Surrogate-model predictions

Task: estimate the estimated r2SCAN+rVV10 result for MgAg(100) [Pm-3m] on top of CuGaSe₂(110) [I-42d] (remark: this method failed a lab check: work of separation).
Answer: work of separation W_sep 1.21 J/m²

Task: estimate the estimated r2SCAN+rVV10 result for V₃Sn(100) [Pm-3n] on top of Ba₃GeO(010) [Pnma] (remark: this method failed a lab check: work of separation).
Answer: work of separation W_sep 1.47 J/m²